Predictions of a model fitted to DFT for materials that may not exist.

ML-r²SCAN+rVV10 run on Si3N4(10−10) (α-silicon nitride structure)–Ga(010) interface (remark: this method failed a lab check) finished: reversible work per unit area to separate the interface into two free surfaces = 1.96 J m-2
ML-r²SCAN+rVV10 run on HfSi(111) (FeB type)–NiAl(110) interface (remark: this method failed a lab check) finished: reversible work per unit area to separate the interface into two free surfaces = 2.87 J m-2
ML-r²SCAN+rVV10 run on MoB2(01−12) (rhombohedral MoB2 type)–CuAu(101) interface (remark: this method failed a lab check) finished: reversible work per unit area to separate the interface into two free surfaces = 2.92 J m-2
ML-r²SCAN+rVV10 run on KCl(001) (rock salt type)–Au(111) interface (remark: this method failed a lab check) finished: reversible work per unit area to separate the interface into two free surfaces = 0.39 J m-2
ML-r²SCAN+rVV10 run on MoB2(01−12) (rhombohedral MoB2 type)–Rh(001) interface (remark: this method failed a lab check) finished: reversible work per unit area to separate the interface into two free surfaces = 4.71 J m-2
ML-r²SCAN+rVV10 run on Co(0001) on SiO2(110) (rutile structure) (remark: this method failed a lab check) finished: reversible work per unit area to separate the interface into two free surfaces = 1.17 J m-2
ML-r²SCAN+rVV10 run on Mo(110) on VC(110) (rock salt structure) (remark: this method failed a lab check) finished: reversible work per unit area to separate the interface into two free surfaces = 5.59 J m-2
ML-r²SCAN+rVV10 run on Pt(001) on KCl(001) (rock salt structure) (remark: this method failed a lab check) finished: reversible work per unit area to separate the interface into two free surfaces = 0.56 J m-2
ML-r²SCAN+rVV10 run on In(101) on CuAlO2(01−12) (delafossite structure) (remark: this method failed a lab check) finished: reversible work per unit area to separate the interface into two free surfaces = 0.68 J m-2
ML-r²SCAN+rVV10 run on KBr(001) (rock salt type)–Cr(110) interface (remark: this method failed a lab check) finished: reversible work per unit area to separate the interface into two free surfaces = 0.47 J m-2
ML-r²SCAN+rVV10 run on TiO2-ended SrTiO3(001) (cubic perovskite type)–Au(001) interface (remark: this method failed a lab check) finished: reversible work per unit area to separate the interface into two free surfaces = 0.93 J m-2
ML-r²SCAN+rVV10 run on Ni2Si(100) (Co2Si type)–Ga(010) interface (remark: this method failed a lab check) finished: reversible work per unit area to separate the interface into two free surfaces = 2.67 J m-2
ML-r²SCAN+rVV10 run on TiO2-ended BaTiO3(001) (cubic perovskite type)–AgMg(110) interface (remark: this method failed a lab check) finished: reversible work per unit area to separate the interface into two free surfaces = 1.48 J m-2
ML-r²SCAN+rVV10 run on TaN(10−11) (ε-TaN structure)–Pt(001) interface (remark: this method failed a lab check) finished: reversible work per unit area to separate the interface into two free surfaces = 4.25 J m-2
ML-r²SCAN+rVV10 run on CoSi(110) (FeSi type)–Al(111) interface (remark: this method failed a lab check) finished: reversible work per unit area to separate the interface into two free surfaces = 2.32 J m-2
ML-r²SCAN+rVV10 run on LiAlO2(100) (γ-LiAlO2 type)–CuZn(110) interface (remark: this method failed a lab check) finished: reversible work per unit area to separate the interface into two free surfaces = 0.45 J m-2
ML-r²SCAN+rVV10 run on Sn(100) on CaF2(110) (fluorite structure) (remark: this method failed a lab check) finished: reversible work per unit area to separate the interface into two free surfaces = 0.33 J m-2
ML-r²SCAN+rVV10 run on CaTiO3(001) (orthorhombic perovskite type)–Ni(111) interface (remark: this method failed a lab check) finished: reversible work per unit area to separate the interface into two free surfaces = 1.31 J m-2
ML-r²SCAN+rVV10 run on PtCoO2(11−20) (delafossite type)–Sc(0001) interface (remark: this method failed a lab check) finished: reversible work per unit area to separate the interface into two free surfaces = 5.37 J m-2
ML-r²SCAN+rVV10 run on KCl(001) (rock salt type)–Tl(0001) interface (remark: this method failed a lab check) finished: reversible work per unit area to separate the interface into two free surfaces = 0.24 J m-2
ML-r²SCAN+rVV10 run on V-ended V2AlC(0001) (211 MAX type)–TiN(001) interface (remark: this method failed a lab check) finished: reversible work per unit area to separate the interface into two free surfaces = 3.07 J m-2
ML-r²SCAN+rVV10 run on TiO2(110) (rutile structure)–Zn(0001) interface (remark: this method failed a lab check) finished: reversible work per unit area to separate the interface into two free surfaces = 0.86 J m-2
ML-r²SCAN+rVV10 run on Ta2C(01−12) (anti-CdI2 type)–CoAl(110) interface (remark: this method failed a lab check) finished: reversible work per unit area to separate the interface into two free surfaces = 3.54 J m-2
ML-r²SCAN+rVV10 run on S-ended Ti2SC(0001) (211 MAX type)–Al3Sc(111) interface (remark: this method failed a lab check) finished: reversible work per unit area to separate the interface into two free surfaces = 1.92 J m-2
ML-r²SCAN+rVV10 run on BeAl2O4(100) (olivine type)–CuPd(110) interface (remark: this method failed a lab check) finished: reversible work per unit area to separate the interface into two free surfaces = 1.68 J m-2
ML-r²SCAN+rVV10 run on In2O3(110) (bixbyite structure)–Ni(001) interface (remark: this method failed a lab check) finished: reversible work per unit area to separate the interface into two free surfaces = 2.20 J m-2
ML-r²SCAN+rVV10 run on Mo(110) on LaGaO3(100) (orthorhombic perovskite structure) (remark: this method failed a lab check) finished: reversible work per unit area to separate the interface into two free surfaces = 2.33 J m-2
ML-r²SCAN+rVV10 run on La2O3(0001) (A-type sesquioxide type)–Pt(111) interface (remark: this method failed a lab check) finished: reversible work per unit area to separate the interface into two free surfaces = 1.29 J m-2
ML-r²SCAN+rVV10 run on Cu(001) on LaPO4(001) (monazite structure) (remark: this method failed a lab check) finished: reversible work per unit area to separate the interface into two free surfaces = 0.76 J m-2
ML-r²SCAN+rVV10 run on B-ended TaB2(0001) (aluminium diboride type)–Na(110) interface (remark: this method failed a lab check) finished: reversible work per unit area to separate the interface into two free surfaces = 1.92 J m-2
ML-r²SCAN+rVV10 run on NaTaO3(010) (orthorhombic perovskite type)–TiAl(101) interface (remark: this method failed a lab check) finished: reversible work per unit area to separate the interface into two free surfaces = 0.89 J m-2